{"compound": "V-Zn-Ir compound VZn3Ir4", "space_group": "I4/mmm, tetragonal", "method": "ML-DFT (r2SCAN)", "Pugh ratio (K/G)": 2.35}
{"compound": "Eu-Zn-Ti compound EuZn3Ti", "space_group": "Cmme, orthorhombic", "method": "ML-DFT (r2SCAN)", "Pugh ratio (K/G)": 1.96}
{"compound": "Y2MoO6 (yttrium molybdenum oxide)", "space_group": "P6/mmm, hexagonal", "method": "ML-DFT (r2SCAN)", "Pugh ratio (K/G)": 2.38}
{"compound": "Zr-Fe-Rh-Ga compound ZrFeRhGa", "space_group": "F-43m, cubic", "method": "ML-DFT (r2SCAN)", "Pugh ratio (K/G)": 2.17}